Values estimated by a neural network for known or invented materials (not simulated directly).

compound  space group  functional  static dielectric constant κ
BaZnTiF7  P21/c, monoclinic  ML-r2SCAN+U and HSE06  9.9
Rb2AgAs  Cmcm, orthorhombic  ML-r2SCAN and r2SCAN+rVV10  10.2
Ag3NbTeO3  R3m, rhombohedral  ML-r2SCAN  10.2
TiVO4(OH)  P-1  ML-r2SCAN+U and HSE06  21.6
PbCoGaF7  C2/c, monoclinic  ML-r2SCAN+U and HSE06  13.2
Sr2V2O7  Cmc21, orthorhombic  ML-r2SCANh  35.6
In4C3  R-3m  ML-r2SCAN  26.7
CuSiSeO6  P-1, triclinic  ML-r2SCAN and HSE06  7.0
LiScPo2  P-3m1, trigonal  ML-r2SCAN and r2SCAN+rVV10  23.9
Sr2Al17CuAs3O36  Pbcn, orthorhombic  ML-r2SCAN and HSE06  10.8
Ca6Nb2O11  P1  ML-HSE06  17.3
Ta2VN5  Cmcm, orthorhombic  ML-HSE06  47.2
Y6FeCu2BTe6S7  C2  ML-r2SCAN  17.6
MgNiCo2O6  Cm, monoclinic  ML-r2SCAN+U and HSE06  10.6
Tl2CoF6  Fm-3m, cubic  ML-r2SCAN+U and HSE06  11.9
AlSiH20C8N8  P21  ML-r2SCAN  3.72
PaTlSn3P6O24  Pnma  ML-r2SCAN  8.9
Er2GeI2  R-3m, rhombohedral  ML-r2SCAN and r2SCAN+rVV10  21.4
Fe2O(SO4)2  C2/m  ML-r2SCAN+U and HSE06  9.6
ordered TbIn0.5Ga0.5O3  Fddd, orthorhombic  ML-r2SCAN+U and HSE06  16.3
ErYO2(SeO4)  I41/a, tetragonal  ML-r2SCAN  13.7
OH4LiAgF4  Pna21, orthorhombic  ML-r2SCAN  6.7
Y4ZrS8  P-3m1  ML-r2SCAN  17.6
Sr2Cr5O9Cl·H2O  P1  ML-r2SCAN  12.6